Neural-network predictions.

Calculations on Ca₃LaNi₈ (R3m) with ML-r²SCAN yield a small-sphere absorption in water over the 700–1350 nm range of 4.64 μm²/μm³.
Calculations on Ca₂NiCu₃Sb₄ (P-4m2) with ML-r²SCAN yield a small-sphere absorption in water over the 700–1350 nm range of 9.3 μm²/μm³.